{"compound": "Cs2ZrBr6", "space_group": "P1", "method": "ML-r²SCAN+rVV10", "estimated dE_g/d ln V [eV]": 1.30}
{"compound": "Ga4As3P", "space_group": "Pmm2", "method": "ML-r²SCAN+rVV10 shifted to the HSE06 gap", "direct absorption edge (α = 10 μm⁻¹) [eV]": 2.86}
{"compound": "BaRhF5", "space_group": "P21/c, no. 14", "method": "ML-r²SCAN shifted to the HSE06 gap", "direct absorption edge (α = 10 μm⁻¹) [eV]": 4.80}
{"compound": "Li(110)–CaCO3(10−14) (calcite structure) interface", "method": "ML-r²SCAN+rVV10", "interfacial separation [angstrom]": 1.86}
{"compound": "K2NaInF6", "space_group": "P213, no. 198", "method": "ML-hybrid DFT (HSE06)", "estimated minimum direct band gap [eV]": 7.78}
{"compound": "Pm-3m NiAl(110) on P63/m Nb3S4(10-10)", "method": "ML-r²SCAN+rVV10", "d_min (film–substrate) [angstrom]": 2.34}
{"compound": "Nd4ZnTe3", "space_group": "Cmmm", "method": "ML-r²SCAN+rVV10", "ε2^inter(0.5 eV)": 39.4}
{"compound": "YIO2F2", "space_group": "Pca21, no. 29", "method": "ML-hybrid DFT (HSE06)", "αel [Å³ per formula unit]": 9.5}